These calculated values have been blurred a little, so none is exact

wurtzite AlN, complex of substitutional Li on the Al site and Li substituting for Al at nearest-neighbour separation
functional: approximate HSE06
remark: Li_Al–Li_Al can rearrange into a lower defect
E(-1/-2) − E_VBM: 1.89 eV

α-Al2O3, F at an O site beside C on the O site
functional: approximate HSE06
remark: C_O–F_O(-1) has rearranged away from the named sites
0/-1 level, VBM-referenced: 4.68 eV

monoclinic ZrO2 (P21/c), nearest-neighbour pair of interstitial H and a vacant Zr site
functional: approximate HSE06
remark: the host may rearrange around v_Zr–H_i(0)
E(0/-3) − E_VBM: 1.84 eV

c-Si, Ge substituting for Si in the first coordination shell of Si at an interstitial site
functional: approximate HSE06
0/-1 charge-state transition energy above the VBM: 0.91 eV

wurtzite GaN, nearest-neighbour pair of the Ga monovacancy and the Be-on-Ga substitution
functional: approximate HSE06
remark: Be_Ga–v_Ga can rearrange into a lower defect
transition level above valence band (-2/-3): 1.89 eV

Hf0.5Zr0.5O2 in hafnia's polar orthorhombic form, with Hf and Zr in alternate (001) planes, Ta_Hf substitutional defect immediately neighbouring a single Y atom replacing Hf
functional: approximate HSE06
position of the 0/-1 level above the VBM: 4.9 eV

hexagonal La2O3, Si_La substitutional defect and the La monovacancy on neighbouring sites
functional: approximate HSE06
remark: the host may rearrange around Si_La–v_La(-4); Si_La–v_La(-4) may not be converged; Si_La–v_La can rearrange into a lower defect
E(-2/-4) − E_VBM: 5 eV

m-HfO2, N interstitial and an extra N atom between lattice sites on neighbouring sites
functional: approximate HSE06
transition level above valence band (+4/+2): 0.85 eV